NaCl-type ThSe (100)/trigonal Lu₂O₃ (0001) interface by ML-r2SCAN+rVV10 (remark: this method failed a lab check) → ideal work of separation 0.9 J m⁻²
P63mc Ru7B3(11-20) on R-3m GeSb2Te4(0001) by ML-r2SCAN+rVV10 with HSE06 band edges (remark: this method failed a lab check) → electron Schottky barrier 0.1 eV
Cd₃Ni₂Ga₉ (Immm, orthorhombic) by ML-r2SCAN → bulk modulus B0 78 GPa
amorphous Ge59Ti35Nb6 oxide by ML-r2SCAN+rVV10 (remark: a learned potential made the glass) → mass density (ρ) 3.8 g/cc